Predictions of a model fitted to DFT for real and hypothetical materials (not simulated directly).

Compound & Theory & Remark & Estimated optical band gap Eg from the Tauc plot [eV] \\
\hline
amorphous Ta47In28Ge25 oxide & ML-r²SCAN with HSE06's shift & a learned potential made the glass; this method failed a lab check & 4.52 \\
HfYZrSiOx glass (Hf:Y:Zr:Si = 40:24:18:18) & ML-r²SCAN with HSE06's shift & a learned potential made the glass; this method failed a lab check & 5.51 \\
hafnium gallium oxide glass (Ga/(Hf+Ga) = 0.14) & ML-r²SCAN with HSE06's shift & a learned potential made the glass; this method failed a lab check & 5.37 \\
Zr-Hf-La-O-N glass (cation ratio Zr:Hf:La = 91:5:4, N/(N+O) = 0.08) & ML-r²SCAN with HSE06's shift & a learned potential made the glass; this method failed a lab check & 4.10 \\
amorphous Fe79B21 oxide & ML-r²SCAN with HSE06's shift & a learned potential made the glass; this method failed a lab check & 3.93 \\
SiZrAlScOx glass (Si:Zr:Al:Sc = 50:26:15:9) & ML-r²SCAN with HSE06's shift & a learned potential made the glass; this method failed a lab check & 5.75 \\
Ge–Si–Sb–Te glass (20 at.% Ge, 48 at.% Si, 13 at.% Sb and 19 at.% Te) & ML-r²SCAN with HSE06's shift & a learned potential made the glass; this method failed a lab check & 0.63 \\
amorphous Mo85N15 oxynitride with 50% N & ML-r²SCAN with HSE06's shift & a learned potential made the glass; this method failed a lab check & 2.90 \\
In–Ge–As–Te glass (12 at.% In, 36 at.% Ge, 19 at.% As and 33 at.% Te) & ML-r²SCAN with HSE06's shift & a learned potential made the glass; this method failed a lab check & 0.37 \\
Ge–Sb–Te–S glass (22 at.% Ge, 55 at.% Sb, 6 at.% Te and 17 at.% S) & ML-r²SCAN with HSE06's shift & a learned potential made the glass; this method failed a lab check & 0.27 \\
Al-B-Zr-O-N glass (cation ratio Al:B:Zr = 76:19:5, N/(N+O) = 0.1) & ML-r²SCAN with HSE06's shift & a learned potential made the glass; this method failed a lab check & 5.26 \\
YTaOx glass (Y:Ta = 63:37) & ML-r²SCAN with HSE06's shift & a learned potential made the glass; this method failed a lab check & 5.06 \\
Si-Ge-O-N glass (cation ratio Si:Ge = 71:29, N/(N+O) = 0.61) & ML-r²SCAN with HSE06's shift & a learned potential made the glass; this method failed a lab check & 4.18 \\
AlSiCaOx glass (Al:Si:Ca = 48:32:20) & ML-r²SCAN with HSE06's shift & a learned potential made the glass; this method failed a lab check & 6.18 \\
amorphous Te66Li34 oxide & ML-r²SCAN with HSE06's shift & a learned potential made the glass; this method failed a lab check & 3.72 \\
ZrHfLaOx glass (Zr:Hf:La = 60:23:17) & ML-r²SCAN with HSE06's shift & a learned potential made the glass; this method failed a lab check & 5.20 \\
In–Ge–Te–Se glass (15 at.% In, 14 at.% Ge, 39 at.% Te and 32 at.% Se) & ML-r²SCAN with HSE06's shift & a learned potential made the glass; this method failed a lab check & 0.87 \\
Hf-Sc-O-N glass (cation ratio Hf:Sc = 88:12, N/(N+O) = 0.28) & ML-r²SCAN with HSE06's shift & a learned potential made the glass; this method failed a lab check & 3.68 \\
amorphous B51Ga49 oxynitride with 51% N & ML-r²SCAN with HSE06's shift & a learned potential made the glass; this method failed a lab check & 3.91 \\
tantalum calcium aluminum oxide glass (Ca/(Ta+Ca+Al) = 0.13, Al/(Ta+Ca+Al) = 0.1) & ML-r²SCAN with HSE06's shift & a learned potential made the glass; this method failed a lab check & 4.76 \\
amorphous Hf85Sc15 oxide & ML-r²SCAN with HSE06's shift & a learned potential made the glass; this method failed a lab check & 5.46 \\
As–Te–S glass (22 at.% As, 61 at.% Te and 17 at.% S) & ML-r²SCAN with HSE06's shift & a learned potential made the glass; this method failed a lab check & 0.70 \\
amorphous Fe58Si31Zr11 oxide & ML-r²SCAN with HSE06's shift & a learned potential made the glass; this method failed a lab check & 4.31 \\
amorphous La64Ti21Nb15 oxide & ML-r²SCAN with HSE06's shift & a learned potential made the glass; this method failed a lab check & 4.63 \\
amorphous As32Ge9Te40S19 & ML-r²SCAN with HSE06's shift & a learned potential made the glass; this method failed a lab check & 0.88 \\
SiBAlOx glass (Si:B:Al = 36:33:31) & ML-r²SCAN with HSE06's shift & a learned potential made the glass; this method failed a lab check & 6.97 \\
YSiOx glass (Y:Si = 52:48) & ML-r²SCAN with HSE06's shift & a learned potential made the glass; this method failed a lab check & 6.23 \\
amorphous In38Zn32N30 oxide & ML-r²SCAN with HSE06's shift & a learned potential made the glass; this method failed a lab check & 3.01 \\
Ga–Ge–Sb–Se glass (12 at.% Ga, 38 at.% Ge, 6 at.% Sb and 44 at.% Se) & ML-r²SCAN with HSE06's shift & a learned potential made the glass; this method failed a lab check & 0.74 \\
zirconium aluminum oxide glass (Al/(Zr+Al) = 0.12) & ML-r²SCAN with HSE06's shift & a learned potential made the glass; this method failed a lab check & 5.13 \\
amorphous Y37Ni34Hf29 oxide & ML-r²SCAN with HSE06's shift & a learned potential made the glass; this method failed a lab check & 4.61 \\
tantalum magnesium calcium oxide glass (Mg/(Ta+Mg+Ca) = 0.1, Ca/(Ta+Mg+Ca) = 0.06) & ML-r²SCAN with HSE06's shift & a learned potential made the glass; this method failed a lab check & 4.71 \\